Estimates from a network trained on simulations for known or invented materials:

1. amorphous Sn64Si36 oxide: ML-r2SCAN (remark: a learned potential made the glass) zero-frequency dielectric constant 10.0
2. amorphous In42Sn34Al12Ga12 oxide: ML-r2SCAN (remark: a learned potential made the glass) zero-frequency dielectric constant 14.4
3. Te₀.₆₂Sb₀.₂Si₀.₁Se₀.₀₈ glass: ML-r2SCAN (remark: a learned potential made the glass) zero-frequency dielectric constant 27.9
4. Y₀.₅₂Al₀.₃Si₀.₁₈O₁.₅₉ glass: ML-r2SCAN (remark: a learned potential made the glass) zero-frequency dielectric constant 12.7
5. Na₀.₄₄Si₀.₃₉Y₀.₁₇O₁.₂₆ glass: ML-r2SCAN (remark: a learned potential made the glass) zero-frequency dielectric constant 8.1
6. amorphous Si79Al21 oxynitride with 37% N: ML-r2SCAN (remark: a learned potential made the glass) zero-frequency dielectric constant 6.37
7. lanthanum zirconium oxynitride glass (La₀.₉₂Zr₀.₀₈O₀.₇₇N₀.₅₁₃): ML-r2SCAN (remark: a learned potential made the glass) zero-frequency dielectric constant 28.3
8. Zn₀.₄₄Sn₀.₂₈Ge₀.₁₄W₀.₁₄O₁.₇ glass: ML-r2SCAN (remark: a learned potential made the glass) zero-frequency dielectric constant 13.4
9. Zr₀.₆As₀.₂₆Ge₀.₁₄ glass: ML-r2SCAN (remark: a learned potential made the glass) zero-frequency dielectric constant 18.7
10. Hf₀.₆₁La₀.₂₉Ca₀.₁O₁.₇₅ glass: ML-r2SCAN (remark: a learned potential made the glass) zero-frequency dielectric constant 20.3
11. amorphous Fe53Ca47 oxide: ML-r2SCAN (remark: a learned potential made the glass) zero-frequency dielectric constant 13.3
12. Si₀.₃₇Ba₀.₃₂K₀.₃₁O₁.₂₂ glass: ML-r2SCAN (remark: a learned potential made the glass) zero-frequency dielectric constant 10.1
13. amorphous Sb42S22Se36: ML-r2SCAN (remark: a learned potential made the glass) zero-frequency dielectric constant 26.4
14. amorphous Hf62Al38 oxynitride with 43% N: ML-r2SCAN (remark: a learned potential made the glass) zero-frequency dielectric constant 18.6
15. Sn₀.₃₉Zn₀.₃₁W₀.₁₇Ga₀.₁₃O₁.₇₉ glass: ML-r2SCAN (remark: a learned potential made the glass) zero-frequency dielectric constant 14.1
16. titanium aluminum oxynitride glass (Ti₀.₅₆Al₀.₄₄O₀.₇₆₄N₀.₆₇₇): ML-r2SCAN (remark: a learned potential made the glass) zero-frequency dielectric constant 22.2
17. glassy Ga₀.₈₂Ge₀.₁₈: ML-r2SCAN (remark: a learned potential made the glass) zero-frequency dielectric constant 20.2
18. amorphous Hf58Zr27La15 oxide: ML-r2SCAN (remark: a learned potential made the glass) zero-frequency dielectric constant 21.4
19. Si₀.₆₈Zn₀.₁₇B₀.₀₉Al₀.₀₆O₁.₇₆ glass: ML-r2SCAN (remark: a learned potential made the glass) zero-frequency dielectric constant 4.88
20. Si₀.₅₅K₀.₃Na₀.₀₉B₀.₀₆O₁.₃₈ glass: ML-r2SCAN (remark: a learned potential made the glass) zero-frequency dielectric constant 5.70
21. amorphous Al89La11 oxide: ML-r2SCAN (remark: a learned potential made the glass) zero-frequency dielectric constant 10.5
22. Sb₀.₄Te₀.₃₁Se₀.₂₉ glass: ML-r2SCAN (remark: a learned potential made the glass) zero-frequency dielectric constant 40.5
23. Hf₀.₃Sb₀.₂₆As₀.₂₅Ge₀.₁₉ glass: ML-r2SCAN (remark: a learned potential made the glass) zero-frequency dielectric constant 22.4
24. B₀.₆₃Si₀.₂Zr₀.₁₇O₁.₆₉ glass: ML-r2SCAN (remark: a learned potential made the glass) zero-frequency dielectric constant 5.58
25. Se₀.₆₉Ga₀.₃₁ glass: ML-r2SCAN (remark: a learned potential made the glass) zero-frequency dielectric constant 11.3
26. Ta₀.₅₃Sr₀.₄₇O₁.₈ glass: ML-r2SCAN (remark: a learned potential made the glass) zero-frequency dielectric constant 14.3
27. amorphous Zn oxynitride with 23% N: ML-r2SCAN (remark: a learned potential made the glass) zero-frequency dielectric constant 13.3
28. hafnium scandium oxynitride glass (Hf₀.₆₄Sc₀.₃₆O₀.₇₁₁N₀.₇₄): ML-r2SCAN (remark: a learned potential made the glass) zero-frequency dielectric constant 24.7
29. amorphous Al62Fe14Sr13Lu11 oxynitride with 32% N: ML-r2SCAN (remark: a learned potential made the glass) zero-frequency dielectric constant 11.5
30. amorphous Si27S73: ML-r2SCAN (remark: a learned potential made the glass) zero-frequency dielectric constant 4.55
31. Zn₀.₅₅Ga₀.₃₉Ge₀.₀₆O₁.₂₅ glass: ML-r2SCAN (remark: a learned potential made the glass) zero-frequency dielectric constant 11.9
32. Si₀.₄₂Al₀.₃₂Zr₀.₂₆O₁.₈₄ glass: ML-r2SCAN (remark: a learned potential made the glass) zero-frequency dielectric constant 8.5